Estimates from a network trained on simulations (not calculations)

With ML-r2SCAN, we obtain for SrLa9Al6Si7 in Cmcm a mean sound speed of 3.27 km/s.
With ML-r2SCAN, we obtain for MgIrIn4 in I4/mcm a mean sound speed of 1.92 km/s.